Properties predicted by machine learning for materials that may not exist (not simulated directly).

tetragonal tellurium trioxide (TeO₃) in #122; ML-r2SCAN+U; optical dielectric constant 4.01
trigonal cadmium hydroxide (Cd(OH)₂) in #164; ML-r2SCAN; optical dielectric constant 3.17